However they are worded, all statements below give machine-learned estimates of the named method's results, not calculations or measurements. Some random noise has been added.

Here the segregation energy (minimum dopant energy over interface sites minus its energy within the semiconductor) for the As_Si substitutional defect at the interface of Si(100) with an overlayer of BaSi (remark: an idealized interface) is given by ML-estimated r²SCAN as -1.84 eV.
Evaluating the sequential binding energy (energy with which the preformed neutral cluster holds one further neutral interstitial) for the Mo_i defect attached to the P4V complex in diamond cubic Si (Fd-3m) with ML-estimated HSE gives 2.3 eV.
The binding energy Eb (neutral defects, positive means attraction) obtained with ML-estimated HSE for W(i)-Al(Si) in disilicon dinitride oxide (Cmc21, #36) is 5.2 eV.
We consider the V$_{3}$Ge/Ge(110) heterointerface hosting an extra B atom between lattice sites (remark: an idealized interface), for which the ML-estimated r²SCAN dopant segregation energy (positive if the dopant prefers the semiconductor interior to every interface site) is -3.28 eV.
In the ML-estimated HSE description of the Bi3V complex in elemental silicon-I with Pt at an interstitial site attached, the neutral-interstitial binding energy is 1.6 eV.
